1. CdHgTe2 (space group P3m1), substitutional Li on the Cd site: ML-HSE (remark: further charges may be stable) (−/0) charge transition level above the VBM 0.04 eV
2. Ag2Pd8Rh (space group C2/m): ML-r²SCAN predicted band gap 0.00 eV
3. junction between Al0.375Ga0.625As0.875Sb0.125 and Zn0.4375Mg0.5625S0.6875Te0.3125 on a (110) GaAs substrate: ML-HSE06 with spin–orbit coupling (remark: this method failed a lab check) conduction band discontinuity ΔEc (positive if higher in Zn0.4375Mg0.5625S0.6875Te0.3125) -0.01 eV
4. B13Te34Se53 glass (at.%): ML-r2SCAN with HSE06's shift (remark: a learned potential made the glass; this method failed a lab check) predicted Eg (Tauc) 0.97 eV
5. film of RuO2 on CdSe (0001): ML-r2SCAN with HSE06 band edges (remark: this method failed a lab check) n-type Schottky barrier 0.32 eV
6. Th3Sn3BIr4Pd6 (space group Fm-3m): ML-PBEsol with spin–orbit coupling intrinsic resistivity at 300 K 71 μΩ-cm
7. trigonal MgO2H2 (0001) on cubic LiZn (111): ML-r2SCAN+rVV10 (remark: this method failed a lab check) work of interfacial separation 0.74 J m-2
8. barium cyanamide (BaCN2) (space group R-3m), N self-interstitial: ML-HSE (remark: further charges may be stable) (−/0) charge transition level above the VBM 2.06 eV
9. YCuPt4 (space group P-6m2): ML-GGA-PBEsol elastic shear modulus 79 GPa
10. PrErS3 (space group P21/m), Sc on Pr's site, in the growth that favours it most: ML-r2SCAN with HSE06 band edges (remark: further charges may be stable) formation energy for EF in the middle of the band gap 0.70 eV
11. α-SrTa2O6 (001) grown on rock-salt NaI (110): ML-r2SCAN+rVV10 with HSE06 band edges valence band discontinuity ΔEv (positive if higher in SrTa2O6) -1.98 eV
12. two-layer MgAl2Te4: ML-r2SCAN+rVV10 (remark: this method failed a lab check) interlayer separation energy 0.226 J m-2
13. film of TiNi on α-Ga2O3 (0001): ML-r²SCAN interface energy -3.86 J m-2
14. Sr-terminated SrHfO3 (101) covered by Al3Sc (111): ML-r2SCAN+rVV10 with HSE06 band edges n-type Schottky barrier 1.65 eV
15. AlSr2CaO4F (space group I4/mcm), O vacancy: ML-r2SCAN with HSE06 band edges (remark: further charges may be stable) (0/+) charge transition level above the VBM 3.47 eV
16. HfC3 (112) (space group I4/mmm): ML-r²SCAN surface energy 0.68 J m-2